Surrogate-model predictions

estimated r2SCAN+rVV10 predicts that Ti2N(110)/ZrPtGe(001) has a work of interfacial separation of 4.4 J m⁻².
estimated r2SCAN+rVV10 gives Pt(001)/anatase-structured TiO2(101) (remark: this method failed a lab check: a work of adhesion's change between two substrates) a work of separation (WoS) of 0.9 J m⁻².
estimated r2SCAN+rVV10 gives V2AlC(0001)/FeAl3Si2(001) a work of interfacial separation of 4.2 J m⁻².
estimated r2SCAN+rVV10 gives MnIr(112)/Ir3Si(101) a work of interfacial separation of 4.6 J m⁻².